Neural-network predictions (not first-principles results)

Q: What does ML-r²SCAN+rVV10 with HSE06 band edges give for P42/mnm RuO2(100) on R-3m Bi2Te3(0001), fit 2 (remark: this method failed a lab check)?
A: The n-SBH is -0.05 eV.